Learned estimates of DFT results (not simulated directly):

| compound | space group | theory | lowest energy among non-FM spin configurations, referenced to FM [meV per magnetic atom] |
|---|---|---|---|
| Ti4V2Sn2Ge3 | Ibam, #72 | ML-DFT-r2SCAN | -19 |
| Mg2U4FeO5F13 | Pc, #7 | ML-r2SCAN+U | -5 |